These calculated values have been blurred a little, so none is exact

approximate HSE06 run on rhombohedral LaAlO3 in R-3c, Hf in place of one Al atom next to a N atom occupying an O site (remark: Hf_Al–N_O(+5) is lower with its parts further apart; Hf_Al–N_O(+5) may not be converged) finished: defect-pair binding energy for Hf_Al(+1) + N_O(+4) → Hf_Al–N_O(+5) = -0.71 eV
approximate HSE06 run on wurtzite ZnO, Si on Zn's site next to Sn on Zn's site (remark: Si_Zn–Sn_Zn(+4) may not be converged) finished: binding energy (attraction positive) for Si_Zn(+2) + Sn_Zn(+2) → Si_Zn–Sn_Zn(+4) = -1.8 eV
approximate HSE06 run on quartz-type GeO2, nearest-neighbour pair of the H_i defect and one P atom in place of a host Ge atom (remark: the host may rearrange around P_Ge–H_i(0); the host may rearrange around H_i(-1)) finished: energy released by the reaction P_Ge(+1) + H_i(-1) → P_Ge–H_i(0) = 0.98 eV
approximate HSE06 run on monoclinic ZrO2 in P21/c, C_O-V_O complex (remark: C_O–v_O(+8) is lower with its parts further apart; the host may rearrange around C_O–v_O(+8); C_O–v_O(+8) may not be converged; C_O(+6) may not be converged) finished: pair binding energy at total charge +8 = -1.78 eV